Machine-learning estimates, not calculations

When the silicon–nickel complex (Siᵢ–Niᵢ) in diamond cubic Si is calculated with ML-estimated hybrid DFT (HSE06) (remark: shallow levels aren't counted), the transition level ε(2+/0) measured from the VBM is 0.49 eV. When Y on Al's site next to interstitial H in alpha-Al2O3 (R-3c) is calculated with ML-predicted hybrid DFT (HSE06) (remark: shallow levels aren't counted), the transition level ε(+/-) measured from the VBM is 5.42 eV.